Neural-network predictions for materials that may not exist (not simulated directly):

Q: What does ML-PBE0 give for La2Si2O7 (C2/m) (remark: without LO-TO splitting)?
A: The maximum zone-center phonon frequency (no LO-TO splitting) is 1049 cm-1.

Task: estimate the ML-r2SCAN+rVV10 result for Cu2MnHfS4 (C2/m, no. 12) (remark: without LO-TO splitting).
Answer: maximum zone-center phonon frequency (no LO-TO splitting) 350 cm-1

Q: What does ML-r2SCAN+U give for Ba4NdIn3O12 (R-3m, no. 166) (remark: without LO-TO splitting)?
A: The maximum zone-center phonon frequency (no LO-TO splitting) is 733 cm-1.

Q: What does ML-r2SCAN meta-GGA give for PbSeO3 (P41) (remark: without LO-TO splitting)?
A: The maximum zone-center phonon frequency (no LO-TO splitting) is 802 cm-1.

Q: What does ML-r2SCAN meta-GGA give for Ca4HfZrO8 (P21/c, no. 14) (remark: without LO-TO splitting)?
A: The maximum zone-center phonon frequency (no LO-TO splitting) is 737 cm-1.

Q: What does ML-r2SCAN meta-GGA give for Tb4N2Se3 (C2/m) (remark: without LO-TO splitting)?
A: The maximum zone-center phonon frequency (no LO-TO splitting) is 667 cm-1.

Task: estimate the ML-r2SCAN+rVV10 result for Ba5Br4Cl6 (Fm-3m, no. 225) (remark: without LO-TO splitting).
Answer: maximum zone-center phonon frequency (no LO-TO splitting) 189 cm-1

Task: estimate the ML-r2SCAN meta-GGA result for Li2GeVO5 (P4/nmm, no. 129) (remark: without LO-TO splitting).
Answer: maximum zone-center phonon frequency (no LO-TO splitting) 927 cm-1

Q: What does ML-HSEsol give for MgCdGe2P4 (I-4, no. 82) (remark: without LO-TO splitting)?
A: The maximum zone-center phonon frequency (no LO-TO splitting) is 406 cm-1.

Task: estimate the ML-r2SCAN+U result for CuAs2O6 (C2/c, no. 15) (remark: without LO-TO splitting).
Answer: maximum zone-center phonon frequency (no LO-TO splitting) 964 cm-1

Q: What does ML-r2SCAN meta-GGA give for lithium zinc vanadate (Cmcm, no. 63) (remark: without LO-TO splitting)?
A: The maximum zone-center phonon frequency (no LO-TO splitting) is 904 cm-1.

Q: What does ML-r2SCAN+rVV10 give for CeCdF6 (P21/c) (remark: without LO-TO splitting)?
A: The maximum zone-center phonon frequency (no LO-TO splitting) is 543 cm-1.

Task: estimate the ML-r2SCAN meta-GGA result for Sr28Er5Ge25N13 (Immm) (remark: without LO-TO splitting).
Answer: maximum zone-center phonon frequency (no LO-TO splitting) 745 cm-1

Task: estimate the ML-r2SCAN meta-GGA result for CuHf6O13 (P-1, no. 2) (remark: without LO-TO splitting).
Answer: maximum zone-center phonon frequency (no LO-TO splitting) 765 cm-1

Q: What does ML-r2SCANh give for Gd2YH3O3 (Imm2) (remark: without LO-TO splitting)?
A: The maximum zone-center phonon frequency (no LO-TO splitting) is 1265 cm-1.

Q: What does ML-HSE06 hybrid DFT give for Mg4Te3S (Pmn21, no. 31) (remark: without LO-TO splitting)?
A: The maximum zone-center phonon frequency (no LO-TO splitting) is 331 cm-1.